Machine-learning estimates for materials that may not exist.

With ML-r2SCAN+rVV10 with HSE06 band edges, we obtain for a film of orthorhombic SrGd2O4 (001) on tetragonal ZrS2 (100) (remark: 4f levels left out) a valence band offset (SrGd2O4 relative to ZrS2) of -1.4 eV.
Calculations on C12H18NiO4 (P-1) with ML-r2SCAN+rVV10 yield a hole effective mass of 11 m_e.